ML-r2SCAN+rVV10 predicts that amorphous Sn57Cu34Ga5Zn4 oxide (remark: a learned potential made the glass) has a density of 6.32 g/cm³.
ML-r2SCAN+rVV10 predicts that a-SiO₂–BaO–Y₂O₃ (59.1 mol% SiO₂, 37.3 mol% BaO, 3.6 mol% Y₂O₃) (remark: a learned potential made the glass) has a density of 3.94 g/cm³.
ML-r2SCAN+rVV10 predicts that a-Zr₅₀Te₅₀ (remark: a learned potential made the glass) has a density of 6.20 g/cm³.
ML-r2SCAN+rVV10 gives a-Al₀.₅₉Si₀.₄₁O₀.₇₂N₀.₆₆ (remark: a learned potential made the glass) a density of 3.00 g/cm³.
ML-r2SCAN+rVV10 predicts that a-Ge₂₁Sb₂₃S₅₆ (at.%) (remark: a learned potential made the glass) has a density of 3.73 g/cm³.
ML-r2SCAN+rVV10 predicts that amorphous Zr63Hf27Ta10 oxide (remark: a learned potential made the glass) has a density of 6.89 g/cm³.
ML-r2SCAN+rVV10 predicts that amorphous Ba34P13Te53 (remark: a learned potential made the glass) has a density of 5.08 g/cm³.
ML-r2SCAN+rVV10 predicts that a-Ga₂O₃–ZnO–Al₂O₃–SnO₂ (25.7 mol% Ga₂O₃, 35.7 mol% ZnO, 17.1 mol% Al₂O₃, 21.4 mol% SnO₂) (remark: a learned potential made the glass) has a density of 5.09 g/cm³.